(102)-oriented tetragonal HfMg2Sn surface (P4/mmm) by ML-r2SCAN meta-GGA => C adsorption energy (r2SCAN) 1.48 eV
monoclinic Fe3GdO6 (P21/c) by ML-HSE06 hybrid DFT => E_form -2.18 eV per atom
hexagonal AlV3W2 (P63/mmc) by ML-r2SCAN meta-GGA => ρ(300 K) 48 μΩ·cm
amorphous Fe52B32Hf10Al6 by ML-r2SCAN meta-GGA (remark: a learned potential made the glass) => density 8.02 g/cm^3
KTaO3/LaScO3 on PrScO3(001) by an ML model of a dielectric-dependent hybrid + spin-orbit coupling (remark: this method failed a lab check) => CBO (second layer relative to the first layer) 2.51 eV
BaMg5Au3 (Cmcm), (021) surface by ML-r2SCAN meta-GGA => E_vac − E_F 3.03 eV
triclinic CaEr2Sb2Te2 (P1) by ML-r2SCAN+rVV10 => shear modulus 31.2 GPa
trigonal MgCl2(0001)/cubic CdSe(110) by ML-r2SCAN+rVV10 with HSE06 band edges => VBO (film relative to the substrate) -2.91 eV
rhombohedral Ga2MgO4 (R-3m) by ML-HSE06 hybrid DFT => predicted band gap E_g 3.71 eV
amorphous In58Zn28Sn14 oxide by ML-r2SCAN+rVV10 (remark: a learned potential made the glass) => density 6.59 g/cm^3
MgS/AlAsSb (50% Sb) heterojunction, pseudomorphic on InP(001) by ML-HSE06 + spin-orbit coupling (remark: this method failed a lab check) => CBO (second layer relative to the first layer) -0.05 eV
largely disordered Ca3Mo on amorphous Al2O3 with 4.5 O/nm² between them by ML-r2SCAN meta-GGA (remark: a learned potential made the glass; this method failed a lab check) => WF_eff 3.13 eV
La6Mg23 (Fm-3m), La and Mg on each other's sites, charge: 0 by ML-r2SCAN meta-GGA => close anti-site pair energy 1.37 eV
monoclinic AlHfKN4Si (P21/m) by ML-r2SCAN+rVV10 => hole effective mass 1.02 m_e
CaFe2O4-type O4SrY2 by ML-r2SCAN+U and HSE06 => low-frequency dielectric constant 18.5
rhombohedral CdGa4Sb4Se (R3m), Li replacing Cd (LiCd) by ML-DD-RSH-CAM (remark: further charges may be stable) => (-/0) CTL above the VBM 0.00 eV
orthorhombic Ba4MgRh2Ru2Zr4 (Amm2) by ML-r2SCAN meta-GGA => ω_p 2.17 eV
melt-quenched amorphous Hf–B–N (40 at.% Hf, 19 at.% B and 41 at.% N, ρ = 3.084 g/cm³) by ML-r2SCAN+rVV10 (remark: a learned potential made the glass) => per-atom formation energy -1.16 eV per atom
monolayer SnSe2 on Ag(110) by ML-r2SCAN+rVV10 => W_ad (unrelaxed) 1.09 J/m^2
melt-quenched amorphous ZrYAlTiOx (Zr:Y:Al:Ti = 31:30:26:13) by ML-r2SCAN+rVV10 (remark: a learned potential made the glass) => per-atom formation energy -3.59 eV per atom
triclinic InIr3Se11Si3Tl (P-1), carriers: both by ML-HSE06 with spin-orbit coupling where it matters, averaged at 300 K => avg. m_h* at the HSE06 level 1.69 m_e
(11-20)-oriented trigonal AsB4BiO4 surface (P3m1) by ML-r2SCAN meta-GGA => ionization energy 4.85 eV
amorphous Ni93Zr7 oxide by ML-r2SCAN+rVV10 (remark: a learned potential made the glass) => density 5.78 g/cm^3
melt-quenched amorphous WPBOx (W:P:B = 62:32:6) by ML-r2SCAN+rVV10 (remark: a learned potential made the glass) => density 4.49 g/cm^3